Calculated results with some random noise added

m-HfO$_2$, O vacancy complexed with a substitutional W impurity at the Hf site by approximate DFT-HSE06 -> binding energy of the complex (> 0 is attractive) for ($\mathrm{W_{Hf}}$–$\mathrm{V_{O}}$)$^{2-}$ from $\mathrm{W_{Hf}}^{1-}$ + $\mathrm{V_{O}}^{1-}$ 2.02 eV
4H-CSi, substitutional P impurity at the Si site complexed with a substitutional Mg impurity at the Si site by approximate DFT-HSE06 -> binding energy of the complex (> 0 is attractive) for Fermi energy at the valence band edge -0.29 eV